# Properties predicted by machine learning for real and hypothetical materials

| crystal | method | remark | result |
|---|---|---|---|
| cubic CsBr(110)/cubic Mg2Sn(111) | ML-r2SCAN+rVV10 with HSE06 band edges | - | valence-band offset (CsBr minus Mg2Sn) -4.5 eV |
| rhombohedral MgB9N(10-11)/orthorhombic Si2N2O(110) | ML-r2SCAN+rVV10 with HSE06 band edges | - | valence-band offset (MgB9N minus Si2N2O) 2.2 eV |
| orthorhombic Si2N2O(010)/cubic Ge(110), coincidence cell 2 | ML-r2SCAN+rVV10 with HSE06 band edges | - | valence-band offset (Si2N2O minus Ge) -2.6 eV |
| trigonal La2O3(0001)/rhombohedral RbTbS2(0001) | ML-r2SCAN+rVV10 with HSE06 band edges | 4f levels left out | valence-band offset (La2O3 minus RbTbS2) -3.7 eV |